Y4AsTe3 (Pm-3m) by ML-r2SCAN+rVV10 → T_vis of a 10 nm film 74.4 %
Mg4SrCa3 (C2/m) by ML-r2SCAN → T_vis of a 10 nm film 46.1 %
PtPdRhRu (P4mm) by ML-r2SCAN → T_vis of a 10 nm film 11.2 %
Al11PtY (C2/m) by ML-r2SCAN → T_vis of a 10 nm film 12.4 %